Estimated by a model fitted to DFT

formula, theory, remark, result
Tl(0001)–CoSi(110) interface, estimated r2SCAN+rVV10, "this method has passed no lab check, and failed one on pairs that react", interfacial cleavage energy 1.31 J/m2
film of cubic SrPd2(110) on MgCu2-type NdPt2(110), estimated r2SCAN+rVV10, -, work of separation (WoS) 3.25 J/m2
film of tetragonal Ir3Si(001) on face-centered cubic Pb(100), estimated r2SCAN+rVV10, -, work of separation (WoS) 2.78 J/m2
R-3m GeSb2Te4(0001) on Fd-3m C(111), estimated r2SCAN+rVV10, -, work of separation (WoS) 1.41 J/m2
I4/mmm VNi3(112) on Pm-3m TiRu(111), estimated r2SCAN+rVV10, -, work of separation (WoS) 4.51 J/m2
film of orthorhombic Cu3Sn(100) on hexagonal Co(0001), estimated r2SCAN+rVV10, -, work of separation (WoS) 3 J/m2
film of cubic YIr2(100) on cubic YP(100), estimated r2SCAN+rVV10, -, work of separation (WoS) 2.22 J/m2
film of tetragonal MoB(001) on 3C-Ag(110), estimated r2SCAN+rVV10, -, work of separation (WoS) 2.24 J/m2
film of body-centered cubic V(110) on hexagonal SrIn2P2(10-10), estimated r2SCAN+rVV10, this method failed a lab check: work of separation, work of separation (WoS) 2.03 J/m2
film of D0a Cu3Al(001) on hexagonal Re(10-10), estimated r2SCAN+rVV10, -, work of separation (WoS) 3.73 J/m2
film of hexagonal AuSn(10-10) on monoclinic HfTe3(001), estimated r2SCAN+rVV10, -, work of separation (WoS) 0.59 J/m2
P4/mmm TiAlN2(001) [rock salt (100)] on Pm-3m FeNi3(111), estimated r2SCAN+rVV10, -, work of separation (WoS) 3.03 J/m2
film of inverse perovskite Ti3AlN(110) on rhombohedral RbSmSe2(0001), estimated r2SCAN+rVV10, this method failed a lab check: work of separation, work of separation (WoS) 0.53 J/m2
film of face-centered cubic Au(100) on half-Heusler ZrCoBi(110), estimated r2SCAN+rVV10, this method failed a lab check: work of separation, work of separation (WoS) 2.36 J/m2
Pm-3m SrMg(100) on Cmcm ZrSi2(010), estimated r2SCAN+rVV10, -, work of separation (WoS) 2.28 J/m2
film of monoclinic TaSe3(001) on cubic ZnTe(110), estimated r2SCAN+rVV10, this method failed a lab check: work of separation, work of separation (WoS) 0.27 J/m2
film of rhombohedral AlF3(10-14) on trigonal Li2ZrF6(10-10), estimated r2SCAN+rVV10, -, work of separation (WoS) 0.97 J/m2
Cr(110)–Mo-terminated Mo3Si(001) interface, estimated r2SCAN+rVV10, "this method has passed no lab check, and failed one on pairs that react", interfacial cleavage energy 4.01 J/m2
Pt3Sn(111)–ZnO(11−20) interface, estimated r2SCAN+rVV10, this method failed a lab check: a work of adhesion's change between two substrates, interfacial cleavage energy 1.5 J/m2
film of cubic NdSe(100) on rhombohedral double perovskite Ba2BiSbO6(11-20), estimated r2SCAN+rVV10, this method failed a lab check: work of separation, work of separation (WoS) 1.88 J/m2
film of fluorite-type PtIn2(111) on trigonal Co2AlSi2(0001), estimated r2SCAN+rVV10, -, work of separation (WoS) 1.72 J/m2
film of cubic MgAu(111) on fcc Cu(100), estimated r2SCAN+rVV10, -, work of separation (WoS) 2.45 J/m2
film of orthorhombic SrBi2Ta2O9(110) on hexagonal MoS2(0001), estimated r2SCAN+rVV10, -, work of separation (WoS) 0.35 J/m2
film of cubic TmAu(110) on orthorhombic ScAlN2(110) [wurtzite (10-10)], estimated r2SCAN+rVV10, this method failed a lab check: work of separation, work of separation (WoS) 2.48 J/m2